According to ML-HSE06 + spin-orbit coupling, In0.75Al0.25As/In0.6875Al0.125Ga0.1875As on In0.5Al0.5As(001) (remark: this method failed a lab check) has a VBO (In<sub>0.75</sub>Al<sub>0.25</sub>As relative to In<sub>0.6875</sub>Al<sub>0.125</sub>Ga<sub>0.1875</sub>As) of -0.04 eV.
At the ML-HSE06 + spin-orbit coupling level, the interface of AlAs<sub>0.125</sub>Sb<sub>0.875</sub> with In<sub>0.1875</sub>Al<sub>0.3125</sub>Ga<sub>0.5</sub>Sb, strained to GaSb (001) (remark: this method failed a lab check) shows a VBO (AlAs<sub>0.125</sub>Sb<sub>0.875</sub> relative to In<sub>0.1875</sub>Al<sub>0.3125</sub>Ga<sub>0.5</sub>Sb) of -0.45 eV.
At the ML-HSE06 + spin-orbit coupling level, the interface of InAs with In<sub>0.5</sub>Ga<sub>0.5</sub>As<sub>0.5</sub>Sb<sub>0.5</sub>, strained to GaSb (001) (remark: this method failed a lab check) shows a VBO (InAs relative to In<sub>0.5</sub>Ga<sub>0.5</sub>As<sub>0.5</sub>Sb<sub>0.5</sub>) of -0.34 eV.
According to ML-HSE06 + spin-orbit coupling, In0.75Al0.25As/In0.625Al0.375As0.125P0.875 on GaAs(001) (remark: this method failed a lab check) has a VBO (In<sub>0.75</sub>Al<sub>0.25</sub>As relative to In<sub>0.625</sub>Al<sub>0.375</sub>As<sub>0.125</sub>P<sub>0.875</sub>) of 0.64 eV.